Surrogate-model predictions for real and hypothetical materials (not simulated directly).

Crystal, Theory, Remark, Density (d) [g cm⁻³]
amorphous Si0.73Mg0.23Y0.04O1.07N0.46, ML-r²SCAN+rVV10, a learned potential made the glass, 2.86
amorphous Se87Bi8Ge5, ML-r²SCAN+rVV10, a learned potential made the glass, 4.53
amorphous Te46Si40S14, ML-r²SCAN+rVV10, a learned potential made the glass, 3.76
"amorphous Ga2O3/Al2O3/In2O3-doped SnO2 (5.6 mol% Ga2O3, 3.4 mol% Al2O3 and 3.4 mol% In2O3)", ML-r²SCAN+rVV10, a learned potential made the glass, 6.37
amorphous Hf77Y16Ti7 oxide, ML-r²SCAN+rVV10, a learned potential made the glass, 8.51
amorphous Co57Ni23Nb20, ML-r2SCAN meta-GGA, a learned potential made the glass, 8.96
amorphous N46Zr35Ti19, ML-r2SCAN meta-GGA, a learned potential made the glass, 5.82
"amorphous Al2O3-ZrO2-HfO2 (35.4 mol% HfO2 and 26.6 mol% Al2O3, balance ZrO2)", ML-r²SCAN+rVV10, a learned potential made the glass, 5.97
"amorphous HfO2-Al2O3-TiO2 (34.3 mol% TiO2 and 18.3 mol% Al2O3, balance HfO2)", ML-r²SCAN+rVV10, a learned potential made the glass, 6.27
amorphous Ge35Te31Se34, ML-r²SCAN+rVV10, a learned potential made the glass, 4.84
amorphous Si0.73La0.27O0.13N1.16, ML-r²SCAN+rVV10, a learned potential made the glass, 4.22
amorphous Si0.62Hf0.38O2, ML-r²SCAN+rVV10, a learned potential made the glass, 4.62
amorphous Si0.81Hf0.19O2, ML-r²SCAN+rVV10, a learned potential made the glass, 3.32
"amorphous ZnO-WO3-Ga2O3 (32 mol% WO3 and 3.1 mol% Ga2O3, balance ZnO)", ML-r²SCAN+rVV10, a learned potential made the glass, 5.93
amorphous Si0.94Zr0.06O0.53N0.98, ML-r²SCAN+rVV10, a learned potential made the glass, 3.04
amorphous Mg84Ni13Ti3 oxide, ML-r²SCAN+rVV10, a learned potential made the glass, 3.24
amorphous Cu70Ir19Zr11, ML-r2SCAN meta-GGA, a learned potential made the glass, 11.13
Co84Fe9B7 glass, ML-r2SCAN meta-GGA, a learned potential made the glass, 8.60
amorphous Ti0.81Hf0.19O2, ML-r²SCAN+rVV10, a learned potential made the glass, 5.10
"amorphous Al2O3-SiO2-HfO2 (37 mol% Al2O3 and 24.7 mol% HfO2, balance SiO2)", ML-r²SCAN+rVV10, a learned potential made the glass, 4.20
amorphous N66P34, ML-r2SCAN meta-GGA, a learned potential made the glass, 3.06
"amorphous ZrO2-TeO2-Nb2O5-TiO2 (18.6 mol% TeO2, 6.2 mol% TiO2 and 3.1 mol% Nb2O5, balance ZrO2)", ML-r²SCAN+rVV10, a learned potential made the glass, 5.33
"amorphous Al2O3-B2O3-P2O5 (29 mol% B2O3 and 11 mol% P2O5, balance Al2O3)", ML-r²SCAN+rVV10, a learned potential made the glass, 2.67
amorphous Se60Te17Ag16Si7, ML-r²SCAN+rVV10, a learned potential made the glass, 5.32